A fitted model's guesses for real and hypothetical materials:

At the ML-r2SCAN, quasi-harmonic to first order level, HfPd2P2 [P4/nmm] shows a mean linear thermal expansion at 300 K by r2SCAN of 13 10⁻⁶/K.
According to ML-r2SCAN, quasi-harmonic to first order, HgSiSe3 [C2221] has a mean linear thermal expansion at 300 K by r2SCAN of 12 10⁻⁶/K.
According to ML-r2SCAN, CaHf2P3 [P-3m1] has a mean linear thermal expansion at 300 K of 10 ppm/K.
At the ML-r2SCAN level, CaLa7Pd7CO20 [P42/m] shows a mean linear thermal expansion at 300 K of 9 ppm/K.
At the ML-r2SCAN+rVV10 level, platinic oxide [P-3m1] shows a mean linear thermal expansion at 300 K of 7 ppm/K.
At the ML-r2SCAN level, hafnium zirconate [P21] shows a mean linear thermal expansion at 300 K of 7 ppm/K.
According to ML-r2SCAN, Sr2SnAs4O14 [P21] has a mean linear thermal expansion at 300 K of 8 ppm/K.
At the ML-r2SCAN, quasi-harmonic to first order level, Ti4Si [Pbcm] shows a mean linear thermal expansion at 300 K by r2SCAN of 8 10⁻⁶/K.
At the ML-r2SCAN, quasi-harmonic to first order level, Co10Ni4Pd2S17 [P-31m] shows a mean linear thermal expansion at 300 K by r2SCAN of 11 10⁻⁶/K.
According to ML-r2SCAN, YAgTe2 [P21/c] has a mean linear thermal expansion at 300 K of 14 ppm/K.
According to ML-r2SCAN, quasi-harmonic to first order, Li6O2(O2) [P3m1] has a mean linear thermal expansion at 300 K by r2SCAN of 23 10⁻⁶/K.
According to ML-r2SCAN, Y4TaN5 [I4/m] has a mean linear thermal expansion at 300 K of 8 ppm/K.
According to ML-r2SCAN+U, strontium nickel niobate [P-3m1] has a mean linear thermal expansion at 300 K of 10 ppm/K.
At the ML-r2SCAN level, Ni6InSb [Pmm2] shows a mean linear thermal expansion at 300 K of 14 ppm/K.
At the ML-r2SCAN+rVV10, quasi-harmonic to first order level, In2GaAlAs4 [I-4] shows a mean linear thermal expansion at 300 K by r2SCAN of 5 10⁻⁶/K.
At the ML-r2SCAN, quasi-harmonic to first order level, TiNiPdGa [P1] shows a mean linear thermal expansion at 300 K by r2SCAN of 12 10⁻⁶/K.